Predictions of a model fitted to DFT for possibly hypothetical materials (not simulated directly)

Formula, Symmetry, System, Functional, Remark, Result
LuTaO4(010) covered by Sn(110), -, -, ML-r2SCAN+rVV10, this method failed a lab check, work of separation 0.34 J/m²
Mo2B/6H-SiC(000-1), -, -, ML-r2SCAN with HSE06 band edges, this method failed a lab check, electron barrier 1.24 eV
Pt3Sn(111)/orthorhombic perovskite-structured YAlO3(001) stack, -, -, ML-r2SCAN+rVV10 with HSE06 band edges, -, electron barrier 4.08 eV
P2Si2O7 on GaAs, -, -, ML-r2SCAN with hybrid band edges, a learned potential made the glass; this method failed a lab check, electron barrier 4.05 eV
WN(10-12)/InSe(0001) (P63/mmc) interface, -, -, ML-r2SCAN+rVV10 with HSE06 band edges, this method failed a lab check, electron barrier 0.58 eV
NaNbO3/BaxSr1−xTiO3 (x = 0.5) on CaTiO3(001), -, -, an ML model of a dielectric-dependent hybrid with spin–orbit coupling, this method failed a lab check, hole barrier from the first layer into the second -0.55 eV
rhombohedral ZrNb3(PO4)6, "R3, no. 146", -, ML-DFT-r2SCAN, -, mean electron mass 4.9 electron masses
amorphous Ge11Ga9Se80, -, -, ML-r2SCAN with HSE06's shift, a learned potential made the glass; this method failed a lab check, estimated Tauc gap 1.51 eV
monoclinic Ti4Si3, "C2/c, no. 15", (110) surface, ML-DFT-r2SCAN, -, work function 4.45 eV
orthorhombic Sr2AlSnSe5, "Cmc21, no. 36", -, ML-DFT-HSE06, -, estimated band gap 0.00 eV
triclinic C10H12O4, "P-1, no. 2", Al dopant on a H site (Al_H), ML-r2SCAN with HSE06 band edges, further charges may be stable, transition level above valence band (+1/0) 1.66 eV
perovskite RbCoF3, -, T/K = 300, ML-r2SCAN+U, -, isotopically pure lattice thermal conductivity 4.2 W/(m K)
monoclinic ZnSnO2, "C2/m, no. 12", Sn interstitial (Sn_i), ML-r2SCAN with HSE06 band edges, further charges may be stable, transition level above valence band (0/-1) 2.01 eV
"melt-quenched amorphous SiLaOxNy (Si:La = 62:38, O:N = 36:64)", -, -, ML-r2SCAN with HSE06's shift, a learned potential made the glass; this method failed a lab check, estimated Tauc gap 3.93 eV
Rb2NiF4, I4/mmm, "(116) surface, from the bulk band edges", ML-DFT-HSE06, -, ionization potential 6.84 eV
Sb(0001) on WO3(001) (monoclinic tungsten trioxide structure), -, -, ML-r2SCAN+rVV10 with HSE06 band edges, -, electron barrier 0.36 eV
BaZn(TiO3)2, R-3, "(10-14) surface, from the bulk band edges", ML-DFT-HSE06, -, ionization potential 7.25 eV
monoclinic Y2GaN3, "C2/c, no. 15", T/K = 300, ML-DFT-r2SCAN, -, isotopically pure lattice thermal conductivity 2.77 W/(m K)
orthorhombic KBa5Hf5NbO18, "Pmmm, no. 47", Hf interstitial (Hf_i), ML-DFT-HSE06, further charges may be stable, transition level above valence band (+1/0) 4.00 eV
MgRuSe4, P21/c, -, an ML model of an optimally tuned hybrid with spin-orbit coupling, -, estimated band gap 1.25 eV
NbCr2/β-Ga2O3(010), -, -, ML-r2SCAN with HSE06 band edges, this method failed a lab check, electron barrier 0.31 eV
tetragonal MgBe2WN4, "I-42m, no. 121", -, ML-r2SCAN+rVV10, -, mean electron mass 0.66 electron masses
SiMoTe3, R-3, "Mo and Te on each other's sites, charge: 0", ML-r2SCAN+rVV10, -, energy to exchange two nearby atoms 6.22 eV
"AgGaSe2(101) covered by BaO(100), fit 3", -, -, ML-r2SCAN+rVV10, this method failed a lab check, work of separation 0.61 J/m²